Surrogate-model predictions

a RuSi (100) (P2_13)/AgInTe2 (001) (I-42d) stack was studied in estimated r²SCAN+rVV10, where its interfacial work of separation equals 1.7 J m-2.